Approximate values: calculated results with some random noise added.

If you need the segregation energy at the deepest site for copper containing dissolved rhenium at 650 kelvin, approximate DFT-r2SCAN gives -0.43 eV.
The approximate DFT-r2SCAN functional places the segregation energy at the deepest site for Cu in Au at 400 K at about -0.04 eV.
For palladium containing dissolved ruthenium at 800 kelvin, we find the approximate DFT-r2SCAN segregation energy at the deepest site to be -0.48 eV.
[approximate DFT-r2SCAN] The segregation energy at the deepest site for gold containing dissolved thallium at 450 kelvin is about -0.63 eV.
According to approximate DFT-r2SCAN, the segregation energy at the deepest site for cobalt containing dissolved molybdenum at 400 kelvin equals about -0.9 eV.
